According to ML-r2SCAN, the (111) surface of Y5Al3Ge3O18 (P-1) has a γ_surf of 1.46 J m⁻².
At the ML-r2SCAN+rVV10 level, Ti3Te2 (I4/mmm) shows a bulk elastic modulus of 48.6 GPa.
According to ML-r2SCAN, a dilute Sb dopant in aluminum has a solution energy referenced to the solute's elemental chemical potential of 1.37 eV.
At the ML-r2SCAN+rVV10 with HSE06 band edges level, C2/c Cu6Sn5(001) on Ia-3 Dy2O3(110) (remark: this method failed a lab check; 4f levels left out) shows an n-SBH of 1.98 eV.